the Nb₃Ga/Si(100) interface, with S segregation was studied in ML-r²SCAN with HSE06 band edges (remark: this method failed a lab check), where its Ec − EF at the interface equals 0.33 eV. The (21-34) surface of Ba3SeO6 (R-3) was studied in ML-r2SCAN meta-GGA, where its γ_surf equals 0.66 J/m2. Within ML-r²SCAN+rVV10, the (100) surface of Al2SbTe4 (P4/nnc) is found to have a VBM depth below vacuum of 5.61 eV. A dilute Mn solute in Pd (Fm-3m) was studied in ML-r2SCAN meta-GGA, where its dissolution energy from the elemental solute equals -1.64 eV. Within ML-r²SCAN with HSE06 band edges, the Rh/diamond(111) interface (remark: this method failed a lab check) is found to have an Ec − EF at the interface of 4.31 eV. LuNi₂Cu₂Be (No. 65) was studied in ML-r2SCAN meta-GGA, where its bulk resistivity at room temperature equals 9.6 micro-ohm cm. amorphous B₀.₄₇Y₀.₂₉Ti₀.₁₃Mg₀.₁₁O₁.₅₁ was studied in ML-r²SCAN with HSE06's shift (remark: a learned potential made the glass; this method failed a lab check), where its predicted Eg (Tauc) equals 4.47 eV. the WS₂(0001) (P6₃/mmc)/BaSrTi₂O₆(110) (I4mm) [perovskite (100)] heterojunction, coincidence cell 2 was studied in ML-r²SCAN+rVV10 with HSE06 band edges, where its Ev(WS₂) - Ev(BaSrTi₂O₆) equals 1.57 eV. Within ML-RPBE, the FeAu₅(010) surface (No. 65) is found to have a DFT (RPBE) adsorption energy for O* of 2.42 eV. the ScAl₄(103) surface (No. 139) was studied in ML-r2SCAN meta-GGA, where its work function φ equals 4.13 eV. a film of a-Be₀.₈Hf₀.₂O₁.₂ on Ge was studied in ML-r²SCAN with hybrid band edges (remark: a learned potential made the glass; this method failed a lab check), where its electron tunneling barrier equals 3.53 eV. An oxygen vacancy in Gd₂Al₄W₂O₁₅ (No. 18) was studied in ML-HSE06 hybrid DFT (remark: further charges may be stable), where its acceptor ionization energy (0/-) equals 4.42 eV. CsRb₂TlNbO₃Cl₃ (No. 107) was studied in ML-r2SCAN meta-GGA, where its r2SCAN-calculated ε_inf equals 3.20. Ti₄C₂SbP (No. 52) was studied in ML-HSE06 hybrid DFT, where its predicted electronic band gap equals 0.00 eV. a film of a-Al₀.₈Si₀.₂O₀.₆₄N₀.₆₄ on InAs was studied in ML-r²SCAN with hybrid band edges (remark: a learned potential made the glass; this method failed a lab check), where its electron tunneling barrier equals 3.17 eV. the Zr(0001)/CaO(110) interface was studied in ML-r²SCAN+rVV10 with HSE06 band edges, where its Ec − EF at the interface equals 1.21 eV. Th₅Al₁₈CrC₁₆ (No. 166) was studied in ML-r2SCAN meta-GGA, where its predicted electronic band gap equals 0.00 eV. the Zr₂LaIn(213) surface (No. 139) was studied in ML-r2SCAN meta-GGA, where its work function φ equals 3.24 eV. Within ML-r2SCAN meta-GGA, Cs₂GeSi (No. 120) (temperature: 300) is found to have an isotopically pure average lattice thermal conductivity at 300 K (r2SCAN, BTE) of 0.289 W/m-K. Within ML-r2SCAN meta-GGA, the magnesium tin nitride(10-14) surface (No. 166) is found to have a VBM depth below vacuum of 4.69 eV. Within ML-HSE06 + SOC, the Al₀.₇₅Ga₀.₂₅P/In₀.₁₂₅Al₀.₈₇₅Sb heterojunction, strained to AlAs (001) (remark: this method failed a lab check) is found to have an Ev(Al₀.₇₅Ga₀.₂₅P) - Ev(In₀.₁₂₅Al₀.₈₇₅Sb) of -1.45 eV. Within ML-r2SCAN meta-GGA, amorphous La₀.₅₄N₀.₂₂H₀.₂₄ (2.117 g/cm3) (remark: a learned potential made the glass) is found to have a zero-frequency dielectric constant of 18.4. Within ML-r2SCAN meta-GGA, the NbB₂/c-BN(110) interface is found to have an interface energy of 3.87 J/m2. amorphous Si₀.₅La₀.₄Ti₀.₀₇Al₀.₀₃O₁.₇₈ was studied in ML-r2SCAN meta-GGA (remark: a learned potential made the glass), where its predicted band gap including tail states equals 3.77 eV.